Task: estimate the ML-r2SCAN meta-GGA result for amorphous Sb49La40Sr11 oxynitride with 16% N (remark: a learned potential made the glass).
Answer: formation energy per atom (ΔEf) -2.3 eV/atom

Q: What does ML-r2SCAN+D3 give for amorphous As32Ge10Si12S43Se3 (remark: a learned potential made the glass)?
A: The formation energy per atom (ΔEf) is -0.2 eV/atom.

Q: What does ML-r2SCAN meta-GGA give for amorphous Si-La-O-N (cation ratio Si:La = 54:46, N/(N+O) = 0.1) (remark: a learned potential made the glass)?
A: The formation energy per atom (ΔEf) is -3.1 eV/atom.

Task: estimate the ML-r2SCAN meta-GGA result for amorphous SiAlSrOx (Si:Al:Sr = 49:43:8) (remark: a learned potential made the glass).
Answer: formation energy per atom (ΔEf) -3.0 eV/atom

Q: What does ML-r2SCAN meta-GGA give for amorphous Mg50Si31Al11Ta8 oxide (remark: a learned potential made the glass)?
A: The formation energy per atom (ΔEf) is -3.0 eV/atom.

Q: What does ML-r2SCAN meta-GGA give for amorphous Si-Ti-O (cation ratio Si:Ti = 89:11) (remark: a learned potential made the glass)?
A: The formation energy per atom (ΔEf) is -2.9 eV/atom.

Task: estimate the ML-r2SCAN meta-GGA result for amorphous Si-Al-O-N (cation ratio Si:Al = 87:13, N/(N+O) = 0.08) (remark: a learned potential made the glass).
Answer: formation energy per atom (ΔEf) -2.7 eV/atom

Q: What does ML-r2SCAN+D3 give for amorphous Ge–Si–Te (11 at.% Ge, 2 at.% Si and 87 at.% Te) (remark: a learned potential made the glass)?
A: The formation energy per atom (ΔEf) is 0.1 eV/atom.

Task: estimate the ML-r2SCAN meta-GGA result for amorphous LaSiOx (La:Si = 62:38) (remark: a learned potential made the glass).
Answer: formation energy per atom (ΔEf) -3.5 eV/atom

Q: What does ML-r2SCAN meta-GGA give for amorphous Si67Y33 oxynitride with 35% N (remark: a learned potential made the glass)?
A: The formation energy per atom (ΔEf) is -2.5 eV/atom.

Task: estimate the ML-r2SCAN meta-GGA result for amorphous Si55Mg36Ti9 oxide (remark: a learned potential made the glass).
Answer: formation energy per atom (ΔEf) -2.9 eV/atom

Task: estimate the ML-r2SCAN meta-GGA result for amorphous Si-Ta-Y-O-N (cation ratio Si:Ta:Y = 72:24:4, N/(N+O) = 0.39) (remark: a learned potential made the glass).
Answer: formation energy per atom (ΔEf) -2.1 eV/atom

Q: What does ML-r2SCAN+D3 give for amorphous Ta–As–S (18 at.% Ta, 7 at.% As and 75 at.% S) (remark: a learned potential made the glass)?
A: The formation energy per atom (ΔEf) is -0.4 eV/atom.

Task: estimate the ML-r2SCAN meta-GGA result for amorphous silicon scandium titanium oxide (Sc/(Si+Sc+Ti) = 0.15, Ti/(Si+Sc+Ti) = 0.03) (remark: a learned potential made the glass).
Answer: formation energy per atom (ΔEf) -3.0 eV/atom

Task: estimate the ML-r2SCAN meta-GGA result for amorphous Si-Sc-Ta-O-N (cation ratio Si:Sc:Ta = 59:25:16, N/(N+O) = 0.09) (remark: a learned potential made the glass).
Answer: formation energy per atom (ΔEf) -2.9 eV/atom

Task: estimate the ML-r2SCAN meta-GGA result for amorphous SrSiTiOx (Sr:Si:Ti = 37:36:27) (remark: a learned potential made the glass).
Answer: formation energy per atom (ΔEf) -3.2 eV/atom

Q: What does ML-r2SCAN+D3 give for amorphous As15Sb9Si11Se65 (remark: a learned potential made the glass)?
A: The formation energy per atom (ΔEf) is -0.2 eV/atom.

Task: estimate the ML-r2SCAN+D3 result for amorphous Si22Ge33Se45 (remark: a learned potential made the glass).
Answer: formation energy per atom (ΔEf) -0.1 eV/atom

Q: What does ML-r2SCAN meta-GGA give for amorphous Si55Mg39Y6 oxynitride with 38% N (remark: a learned potential made the glass)?
A: The formation energy per atom (ΔEf) is -2.2 eV/atom.

Q: What does ML-r2SCAN meta-GGA give for amorphous Si-La-Sr-O-N (cation ratio Si:La:Sr = 49:43:8, N/(N+O) = 0.21) (remark: a learned potential made the glass)?
A: The formation energy per atom (ΔEf) is -2.9 eV/atom.

Q: What does ML-r2SCAN+D3 give for amorphous Ga–Te (36 at.% Ga and 64 at.% Te) (remark: a learned potential made the glass)?
A: The formation energy per atom (ΔEf) is -0.2 eV/atom.

Q: What does ML-r2SCAN meta-GGA give for amorphous Se56Sc23Al13Ta8 oxide (remark: a learned potential made the glass)?
A: The formation energy per atom (ΔEf) is -2.3 eV/atom.

Task: estimate the ML-r2SCAN meta-GGA result for amorphous Si-Al-Sc-Ti-O-N (cation ratio Si:Al:Sc:Ti = 45:21:20:14, N/(N+O) = 0.25) (remark: a learned potential made the glass).
Answer: formation energy per atom (ΔEf) -2.6 eV/atom

Q: What does ML-r2SCAN meta-GGA give for amorphous Y49As29Al22 oxide (remark: a learned potential made the glass)?
A: The formation energy per atom (ΔEf) is -3.1 eV/atom.